C14H8AuFeN7 in C2/m, No. 12
functional: ML-HSE06
birefringence δ: 0.245

GaGeO3 in P-31m
functional: ML-r²SCANh, of the electrons alone, at long wavelengths
birefringence δ: 0.073